Predictions of a model fitted to DFT for real and hypothetical materials.

| formula | theory | result |
|---|---|---|
| film of AuI(001) on YInO3(10-10) | ML-r2SCAN+rVV10 with HSE06 band edges | VBO (AuI − YInO3) 1.18 eV |
| P63/mmc SrCuAs(10-10) on Fm-3m Xe(110) | ML-r2SCAN+rVV10 with HSE06 band edges | VBO (SrCuAs − Xe) 5.28 eV |